Surrogate-model predictions

## monoclinic HfO2, nearest-neighbor pair of an O_i interstitial and P replacing a Hf atom
surrogate HSE06 results
complex binding energy for total charge +2: 0.5 eV

## 3C-SiC, interstitial Li atom in the first coordination shell of Mg occupying one Si site
surrogate HSE06 results
complex binding energy for total charge -1: 1.49 eV